Estimated by a model fitted to DFT

estimated r2SCAN+rVV10 run on Pm-3m Fe4N(110) on P63/mmc Ti3AlC2(0001) finished: work of separation = 4.43 J/m²
estimated r2SCAN+rVV10 run on interface between La (111) and PtSi (011) (MnP structure) (remark: this method has passed no lab check, and failed one on pairs that react) finished: work of separation = 3.15 J/m²
estimated r2SCAN+rVV10 run on Im-3m W(110) on R-3 SbI3(01-12) (remark: this method failed a lab check: work of separation) finished: work of separation = 1.95 J/m²
estimated r2SCAN+rVV10 run on YGe (001) covered by Pd₃Sn (100) finished: work of separation = 3.13 J/m²
estimated r2SCAN+rVV10 run on P4/mmm CoPt(100) on Cmcm ScSi(001) finished: work of separation = 4.11 J/m²
estimated r2SCAN+rVV10 run on TaC (100) covered by Th (110) finished: work of separation = 2.28 J/m²
estimated r2SCAN+rVV10 run on I4/mmm Gd2BiO2(101) on Fd-3m LaNi2(100) finished: work of separation = 2.15 J/m²
estimated r2SCAN+rVV10 run on Si (100) covered by LiPd (0001) (remark: this method failed a lab check: work of separation) finished: work of separation = 2.8 J/m²
estimated r2SCAN+rVV10 run on Tl (0001) covered by YH₂ (111) finished: work of separation = 1.07 J/m²
estimated r2SCAN+rVV10 run on R-3m PtCoO2(01-12) on Fd-3m Ti2C(110) finished: work of separation = 3.79 J/m²
estimated r2SCAN+rVV10 run on Fm-3m PaN(100) on P4/nmm Bi2OS2(001) (remark: this method failed a lab check: work of separation) finished: work of separation = 1.78 J/m²
estimated r2SCAN+rVV10 run on P-6m2 WC(10-10) on P21/c Pt5Se4(001) finished: work of separation = 1.72 J/m²